Estimates for ideal, clean interfaces

diplatinum silicide (101) (I4/mmm)/strontium chloride (110) (Fm-3m) interface | ML-estimated r2SCAN+rVV10 (remark: this method failed a lab check: work of separation) | work of separation 0.65 J/m²
yttrium monosilicide (111) (Cmcm)/samarium oxysulfide (0001) (P-3m1) interface | ML-estimated r2SCAN+rVV10 (remark: this method failed a lab check: work of separation) | work of separation 1.39 J/m²
niobium monoboride (010) (Cmcm)/Nb5Ge3 (110) (I4/mcm) interface | ML-estimated r2SCAN+rVV10 | work of separation 4.4 J/m²
P-6m2 MoC(10-10) on Pnma Sr2Sn(100) | ML-estimated r2SCAN+rVV10 (remark: this method failed a lab check: work of separation) | work of separation 1.53 J/m²
copper (100) (Fm-3m)/zinc chromite (100) (Fd-3m) interface | ML-estimated r2SCAN+rVV10 (remark: this method failed a lab check: work of separation) | work of separation 1.99 J/m²
P-3m1 MgCl2(0001) on Fm-3m Rb2SnCl6(111) | ML-estimated r2SCAN+rVV10 | work of separation 0.22 J/m²
Ta5N6 (0001) (P6_3/mcm)/gallium oxide (10-11) (R-3c) interface | ML-estimated r2SCAN+rVV10 (remark: this method failed a lab check: work of separation) | work of separation 3.41 J/m²
aluminum arsenide (100) (F-43m)/Mg2NF (001) (I4_1/amd) interface | ML-estimated r2SCAN+rVV10 | work of separation 1.41 J/m²